Machine-learning estimates, not calculations

ML-r2SCAN+rVV10 run on tetragonal Y2BiO2(101) grown on cubic PbTe(110) (remark: this method failed a lab check: work of separation) finished: work of separation = 0.7 J/m²
ML-r2SCAN+rVV10 run on cubic TiRu(111) grown on cubic Rh(111) finished: work of separation = 4.7 J/m²
ML-r2SCAN+rVV10 run on Pm-3m TmIn3(111) on Pnnm NiSb2(010) finished: work of separation = 1.4 J/m²
ML-r2SCAN+rVV10 run on Fd-3m Si(100) on Pnma Sb2S3(101) finished: work of separation = 1.6 J/m²
ML-r2SCAN+rVV10 run on hexagonal Hf2S(0001) grown on cubic Al(110) finished: work of separation = 3.3 J/m²
ML-r2SCAN+rVV10 run on Al(111)/LiNbO3(11−20) (remark: this method failed a lab check: a work of adhesion's change between two substrates) finished: work of separation = 1.3 J/m²
ML-r2SCAN+rVV10 run on tetragonal Hf3Te2(001) grown on cubic KF(100) (remark: this method failed a lab check: work of separation) finished: work of separation = 0.2 J/m²
ML-r2SCAN+rVV10 run on cubic LaPt2(111) grown on cubic PrCd(111) finished: work of separation = 3 J/m²